crystal; space group; functional; result
HfFeSb2; P-3m1; ML-DFT-r2SCAN; current spin polarization 31 %
C4IBr3O16; I41md; ML-r²SCAN+U; bulk modulus of elasticity 22 GPa